Surrogate-model predictions

ML-predicted r²SCAN+rVV10 run on film of barium zirconate (100) on ZrCoBi(110) finished: work of separation W_sep = 1.75 J/m^2
ML-predicted r²SCAN+rVV10 run on film of bcc tungsten(110) on iron(111) finished: work of separation W_sep = 4.75 J/m^2
ML-predicted r²SCAN+rVV10 run on P-6m2 WC(11-20) on P42/mnm IrO2(100) finished: work of separation W_sep = 3.87 J/m^2
ML-predicted r²SCAN+rVV10 run on film of zirconium monotelluride (11-20) on AgScSe₂(0001) (remark: this method failed a lab check: work of separation) finished: work of separation W_sep = 1.37 J/m^2
ML-predicted r²SCAN+rVV10 run on R-3m NaRhO2(10-14) on Fm-3m ScN(100) finished: work of separation W_sep = 3.03 J/m^2
ML-predicted r²SCAN+rVV10 run on film of LaZn₅(10-10) on Pt₃Te₄(0001) finished: work of separation W_sep = 1.44 J/m^2
ML-predicted r²SCAN+rVV10 run on film of Cu₃Au(111) on cobalt monoboride (001) finished: work of separation W_sep = 3.27 J/m^2
ML-predicted r²SCAN+rVV10 run on film of Ag₃Sn(100) on indium monotelluride (111) finished: work of separation W_sep = 0.99 J/m^2
ML-predicted r²SCAN+rVV10 run on film of AuZn(100) on BaPdS₂(110) (remark: this method failed a lab check: work of separation) finished: work of separation W_sep = 1 J/m^2
ML-predicted r²SCAN+rVV10 run on film of Ti₅Al₂C₃(0001) on MgAu(110) finished: work of separation W_sep = 3.24 J/m^2
ML-predicted r²SCAN+rVV10 run on Fm-3m Cu(100) on Fm-3m CdO(100) (remark: this method failed a lab check: work of separation) finished: work of separation W_sep = 1.47 J/m^2
ML-predicted r²SCAN+rVV10 run on film of TaRu(101) on diiridium phosphide (100) finished: work of separation W_sep = 5.88 J/m^2
ML-predicted r²SCAN+rVV10 run on P4/mmm MnAl(001) on Pm-3n V3Si(111) finished: work of separation W_sep = 4.35 J/m^2
ML-predicted r²SCAN+rVV10 run on film of Pb₂OClF(010) on lithium sulfide (110) finished: work of separation W_sep = 0.58 J/m^2
ML-predicted r²SCAN+rVV10 run on film of Cu₂CdSnTe₄(101) on RbTmO₂(10-14) finished: work of separation W_sep = 0.55 J/m^2
ML-predicted r²SCAN+rVV10 run on CuPd(110)/Sn-terminated zirconium tin carbide (0001) interface (remark: this method has passed no lab check, and failed one on pairs that react) finished: work of separation W_sep = 3.16 J/m^2